Values estimated by a neural network for materials that may not exist (not calculations).

[ML-r²SCAN] Ni2NbMg (Fm-3m), (111) surface: work function = 3.82 eV